These calculated values have been blurred a little, so none is exact.

Density functional theory with approximate HSE06 hybrid DFT puts the binding energy for neutral pair from neutral constituents (positive if bound) for the C_N-Mn_Ga associate in wurtzite GaN (#186) at about 1.07 eV.
The approximate r2SCAN meta-GGA data give the lowest total energy found for defects 3.47 Å apart minus that of the nearest pair in the -2 charge state for B on Si's site next to C on N's site in Si2N2O (Cmc21) (remark: B_Si–C_N can rearrange into a lower defect) as -0.2 eV.
The migration energy along [0 0 1] that approximate HSE06 hybrid DFT assigns to Pd_i migration in zircon-type HfO4Si (q=0) is about 0.14 eV.
The predicted (0/-2) transition level above the valence band for the Ge_Zr-O_i associate in monoclinic O2Zr, using approximate HSE06 hybrid DFT, is about 2.44 eV.
We report the approximate r²SCAN+rVV10 with HSE06 band edges conduction band offset ΔE_c (positive if lower in SiC) for the Ga3PO7 (11-20)/SiC (100) (F-43m) interface as about 0.84 eV.
The predicted binding energy for neutral pair from neutral constituents (positive if bound) for the C_O-V_O associate in m-HfO2, using approximate HSE06 hybrid DFT, is about 3.77 eV.
Property: valence band offset ΔE_v (positive if lower in GaN); system: the interface of AlxGa1−xN (x = 0.1875) with GaN, pseudomorphic on ZnO(0001) (remark: this method failed a lab check: barrier for holes); approximate HSE06+SOC value: -0.05 eV.
Method: approximate HSE06 hybrid DFT; property: (+2/+1) double donor level below the conduction band; structure: Ga on Al's site next to interstitial O in alpha-Al2O3 (R-3c) (remark: the host may rearrange around Ga_Al–O_i(+2)); value: 7.6 eV.
Estimated valence band offset ΔE_v (positive if lower in Mo0.5W0.5S2) for the MoxW1−xS2 (x = 0.5)/ZrSeS vdW heterojunction (remark: this method failed a lab check: barrier for holes) (approximate r²SCAN+rVV10 with HSE06 band edges): -0.11 eV.
